cubic CsPbBr3 (100)/orthorhombic Sb2S3 (100)
functional: ML-r²SCAN+rVV10 with HSE06 band edges
E_c(CsPbBr3) - E_c(Sb2S3): 0.16 eV

monoclinic Ca2CuTaO6 [No. 12]
functional: ML-r2SCAN
magnon bandwidth W: 80 meV